Estimated by a model fitted to DFT

ML-predicted HSE06 run on 4H-SiC (P63mc), vacancy of C next to interstitial Cl finished: binding energy (positive if they attract) (v_C(+2) + Cl_i(+1) → v_C–Cl_i(+3)) = 1.15 eV